KCeSe2 (R-3m) by ML-r2SCAN+rVV10 => estimated band gap 0.90 eV
C12H18O5 (Pc) by ML-r2SCAN+rVV10 => valence-band hole effective mass 11.4 m_0
Sc4AsSe2 (Cmcm) by ML-r²SCAN => electrical resistivity at 300 K 119 micro-ohm cm
K3AsS4 (C2/c) by ML-HSE06 + spin-orbit coupling => valence-band hole effective mass 3.08 m_0
K2Ni3F8 (P63/mmc) by ML-r2SCAN+U => ΔE_f -2.52 eV per atom
P8O17 (P21/m), (210) surface by ML-r²SCAN => specific surface energy 0.30 J m-2
Cu2MgSiSe3S (Cm), antimony dopant on a selenium site by an ML model of the study of a defect (r2SCAN, against HSE06's band edges, with one trapped carrier's self-interaction removed) (remark: further charges may be stable) => E_form (mid-gap Fermi level, growth conditions favoring the defect) 1.51 eV
LiNdF4 (P3) by ML-r2SCAN0 (remark: 4f levels left out) => estimated band gap 7.71 eV
YPtZn (Cmcm) by ML-r²SCAN => compression modulus 112 GPa
CsScV2O7 (P2/c) by ML-r2SCAN+U (remark: without LO-TO splitting) => top zone-centre optical mode 1009 cm⁻¹
Ba2Pb3O8(31-2) (C2/m) by ML-r²SCAN => NH3 adsorption energy using the regularized-restored SCAN (r²SCAN) functional -1.08 eV
Y4Bi2PSe (P2/m) by ML-r2SCAN+rVV10 => shear modulus G 46.6 GPa
AuPt3Pb4 (P21/m), (11-1) surface by ML-r²SCAN => specific surface energy 0.64 J m-2
β-Al0.75In0.25GaO3/β-Al0.5In0.25Ga1.25O3 on β-Ga2O3(010) by an ML model of a dielectric-dependent hybrid + spin-orbit coupling (remark: this method failed a lab check) => conduction-band edge of β-Al0.5In0.25Ga1.25O3 above that of β-Al0.75In0.25GaO3 -0.29 eV
P10H14O3 (P21) by ML-r2SCAN+rVV10 => electron band mass 3.4 m_0
Zr4AlN3 (P63/mmc), neutral aluminum vacancy defect, Al-rich by ML-r²SCAN => E_f 2.99 eV